Estimated by a model fitted to DFT

bixbyite In2O3 (Ia-3), Si on In's site next to interstitial C by estimated hybrid DFT (HSE06) => E_bind for neutral defects (isolated defects minus complex) 1.61 eV
sapphire (Al₂O₃), Cr–F complex (Crᵢ–F_O) by ML-estimated hybrid DFT (HSE06) => E_bind for (F_O-Crᵢ)••• from F_O• + Crᵢ•• (isolated defects minus complex) -0.7 eV
diamond cubic Si, Si–Cu complex (Siᵢ–Cuᵢ) by ML-predicted hybrid DFT (HSE06) => E_bind for neutral defects (isolated defects minus complex) 1.43 eV
wurtzite BeO (P63mc), Br on O's site next to S on O's site by ML-hybrid DFT (HSE06) (remark: shallow levels aren't counted) => trap level E_t − E_v (+/-) 7.77 eV
tetragonal SnO (P4/nmm), vacancy-mediated S diffusion on the O sublattice, tetragonal, doubly positive by estimated hybrid DFT (HSE06) => migration barrier 1.52 eV
cubic ZnTe (F4̄3m), P–I complex (PZn–ITe) by surrogate hybrid DFT (HSE06) (remark: shallow levels aren't counted) => trap level E_t − E_v (2+/0) 0.77 eV
cubic diamond (C), Cu–vacancy pair (VC–CuC) by estimated hybrid DFT (HSE06) (remark: shallow levels aren't counted) => trap level E_t − E_v (0/-) 1.61 eV
monoclinic Ga₂O₃, W–Ti complex (WGa–TiGa) by ML-estimated hybrid DFT (HSE06) (remark: shallow levels aren't counted) => trap depth E_c − E_t (2+/+) 1.01 eV
monoclinic ZrO2 (P21/c), B on Zr's site next to Ba on Zr's site by estimated hybrid DFT (HSE06) (remark: shallow levels aren't counted) => trap level E_t − E_v (-/3-) 2.25 eV
cubic GaSb, F–Ga complex (Fᵢ–Ga_Sb) by ML-hybrid DFT (HSE06) => E_bind for neutral defects (isolated defects minus complex) 0.99 eV
low quartz (SiO₂), Sn–Ga complex (SnSi–GaSi) by estimated hybrid DFT (HSE06) (remark: shallow levels aren't counted) => trap level E_t − E_v (+/0) 0.16 eV
monoclinic HfO₂ (P2₁/c), Mn–Be complex (MnHf–BeHf) by ML-hybrid DFT (HSE06) (remark: shallow levels aren't counted) => trap level E_t − E_v (+/0) 1.08 eV
wurtzite AlN (P6₃mc), Hf–Ga complex (HfAl–GaN) by ML-predicted hybrid DFT (HSE06) => E_bind for Fermi energy at mid-gap (isolated defects minus complex) 0.56 eV
diamond-cubic Ge, Li–Fe complex (Liᵢ–Feᵢ) by ML-estimated hybrid DFT (HSE06) (remark: shallow levels aren't counted) => trap level E_t − E_v (2+/+) 0.18 eV
rutile SnO2 (P42/mnm), C on Sn's site next to Ca on Sn's site by estimated hybrid DFT (HSE06) (remark: shallow levels aren't counted) => trap level E_t − E_v (2+/+) 0.17 eV
cubic Ag (Fm3̄m), vacancy-mediated Br diffusion on the Ag sublattice, fcc by ML-DFT (r2SCAN) => migration barrier 0.57 eV